Task: estimate the ML-r²SCAN result for amorphous Hf84Zr16 oxynitride with 7% N (remark: a learned potential made the glass).
Answer: DC dielectric constant 20.9